Estimates, from a fitted model

# ML-estimated thermal conductivity [W/mK]; ML-estimated bulk modulus K [GPa]; ML-estimated formation enthalpy [eV/atom]; ML-estimated volume per atom [Å³]
TiSiO4: 6.1, 173, -3.2, 10.76
TaSnN: 20.1, 155, -0.61, 15.66
Ca₄LuB₃O₁₀: 2.57, 105, -3.3, 12.31
KAg₂I₃: 0.187, 13.1, -0.76, 36.0
CuCo₀.₂₈Sn₁.₇₂S₄: 1.18, 65, -0.50, 20.4
Na₁₀LaSn₅As₉: 1.26, 33.0, -0.50, 26.1
KCdBi: 1.34, 22.0, -0.36, 34.8
Ba0.02Sr0.98TiO3: 8.8, 171, -3.5, 11.91